Estimated by a model fitted to DFT

According to ML-estimated r2SCAN, H interstitial [-1] in zinc-blende ZnTe has a migration barrier of 0.88 eV. According to estimated HSE06, P migration by the interstitial mechanism in AlN in P63mc (wurtzite, charge +5) has a long-range migration barrier of 2.86 eV. At the ML-HSE06 level, migration of interstitial N in In2O3 in Ia-3 (bixbyite, charge +1) shows an energy barrier for diffusion (excluding formation) of 2.04 eV. According to ML-predicted r2SCAN, Pd_int with charge +1 in GaAs (zinc-blende) has a migration barrier of 0.3 eV. At the ML-predicted r2SCAN level, Ti migration by the interstitial mechanism in BeO in P63mc (wurtzite, charge +2) shows a kinetic barrier to long-range diffusion of 1.28 eV. According to ML-predicted r2SCAN, the +2 state of interstitial W in SiC (3C) has a migration barrier of 1.92 eV. At the ML-estimated r2SCAN level, migration of interstitial P in Y2O3 in Ia-3 (bixbyite, charge +1) shows a rate-limiting migration barrier of 1.42 eV. According to ML-r2SCAN, interstitial iodine diffusion in TiO2 in P42/mnm (rutile, charge -1) has a migration enthalpy of 1.37 eV. At the ML-r2SCAN level, Hf migration by the vacancy mechanism in CdTe in F-43m (zinc-blende, on Cd's site, paired with a vacancy of Cd, charge 0) shows a migration energy of 1.32 eV. At the ML-predicted r2SCAN level, the Hf interstitial in the +4 charge state in zircon, ZrSiO4 shows an activation energy for migration of 1.09 eV. At the estimated HSE06 level, Pt_i^0 in rhombohedral LaAlO3 shows a migration barrier of 1.41 eV. According to estimated r2SCAN, vanadium migration by the interstitial mechanism in ZrO2 in P42/nmc (tetragonal, charge +1) has a migration barrier of 2.21 eV. At the estimated HSE06 level, Au migration by the interstitial mechanism in InP in F-43m (zinc-blende, charge +1) shows an activation energy for migration of 0.66 eV. At the estimated r2SCAN level, S hopping via vacancies in C in Fd-3m (diamond-cubic, on C's site, paired with a vacancy of C, charge -2) shows a migration barrier of 7.36 eV. According to ML-predicted HSE06, Ta_int carrying total charge 0 in BAs (zinc-blende) has a hopping barrier for long-range diffusion of 2.71 eV. At the surrogate r2SCAN level, interstitial Ni diffusion in HfO2 in Pca21 (polar orthorhombic, charge +3) shows a migration energy of 2.78 eV. According to estimated HSE06, As atom at an interstitial site in the 0 charge state in hafnon, HfSiO4 has a migration energy of 0.53 eV. According to surrogate r2SCAN, vacancy-mediated tungsten diffusion in NiSi2 in Fm-3m (fluorite-type, on Ni's site, paired with a vacancy of Ni) has an activation energy for migration of 3.3 eV. At the ML-HSE06 level, Bi migration by the interstitial mechanism in Si in Fd-3m (diamond-cubic, charge +1) shows a migration barrier of 1.38 eV. According to ML-predicted r2SCAN, interstitially diffusing Ti in the +2 charge state in cuprite Cu2O has a migration enthalpy of 0.65 eV. At the surrogate DFT-HSE06 level, vanadium migration by the interstitial mechanism in SnO in P4/nmm (tetragonal, charge +1) shows a migration barrier of 0.87 eV. At the surrogate r2SCAN meta-GGA level, vanadium hopping between interstitial positions in bulk 2H-molybdenum disulfide in P63/mmc, hexagonal (q = +1) shows a migration barrier of 1.1 eV. At the ML-r2SCAN level, He migration by the interstitial mechanism in Ga2O3 in C2/m (β-phase, charge 0) shows a diffusion barrier of 0.52 eV. At the ML-estimated r2SCAN level, N-site Pd with an adjacent N vacancy in TiN in Fm-3m (rock-salt) shows a migration barrier of 3.38 eV. According to ML-r2SCAN, the +4 state of Mn atom at an interstitial site in HfZrO4 in Pc (ordered ferroelectric) has a long-range migration barrier of 2.51 eV. At the estimated HSE06 level, interstitial Cd diffusion in Al2O3 in C2/m (θ-phase, charge +2) shows a migration enthalpy of 0.81 eV. At the ML-predicted r2SCAN level, vacancy-mediated Pd diffusion in TiSi2 in Fddd (C54, on Si's site, paired with a vacancy of Si) shows a rate-limiting migration barrier of 1.28 eV. At the ML-r2SCAN level, H_i in fcc Pt shows a rate-limiting migration barrier of 0.7 eV. According to ML-estimated r2SCAN, Ta migration by the interstitial mechanism in WSe2 in P63/mmc (bulk 2H, charge +2) has a rate-limiting migration barrier of 1.79 eV. According to ML-r2SCAN, N-site Br with an adjacent N vacancy, q = -1 in BN (hexagonal) has a hopping barrier for long-range diffusion of 5.54 eV. At the estimated r2SCAN level, interstitial Be with charge +2 in ZnSe (zinc-blende) shows an activation energy for migration of 0.69 eV. At the surrogate r2SCAN level, diffusing Br interstitials in charge state +3 in wurtzite ZnO shows an energy barrier for diffusion (excluding formation) of 0.94 eV.